Surrogate-model predictions

{"compound": "polar orthorhombic HfO2", "system": "Mo on Hf's site next to Ni on Hf's site", "method": "estimated HSE06", "remark": "shallow levels aren't counted", "transition level above valence band (-4/-6) [eV]": 5.58}
{"compound": "SiC", "system": "N_C + V_C complex with charge +3, 3C", "method": "ML-predicted r2SCAN", "migration barrier [eV]": 4.76}